* ScRh₃(100)/PdAs₂(100) interface: ML-r2SCAN+rVV10 (remark: this method failed a lab check) separation work 3.37 J/m2
* Pm-3m YAg(100) on F-43m BN(100): ML-r2SCAN+rVV10 (remark: this method failed a lab check) separation work 3.94 J/m2
* SrF₂(111)/LuRh₂(110) interface: ML-r2SCAN+rVV10 (remark: this method failed a lab check) separation work 1.20 J/m2
* CuScS₂(11-20)/MoSe₂(0001) interface: ML-r2SCAN+rVV10 (remark: this method failed a lab check) separation work 0.34 J/m2
* Mg₂Si(111)/AgAlSe₂(110) interface: ML-r2SCAN+rVV10 (remark: this method failed a lab check) separation work 0.77 J/m2
* MgIn₂S₄(100)/SrCaGe(001) interface: ML-r2SCAN+rVV10 (remark: this method failed a lab check) separation work 1.68 J/m2
* P-4m2 InGaSb2(112) [zincblende (110)] on P-4m2 AlInP2(112) [zincblende (110)]: ML-r2SCAN+rVV10 (remark: this method failed a lab check) separation work 0.88 J/m2
* SrHCl(001)/Zr₃GeO₈(001) interface: ML-r2SCAN+rVV10 (remark: this method failed a lab check) separation work 0.54 J/m2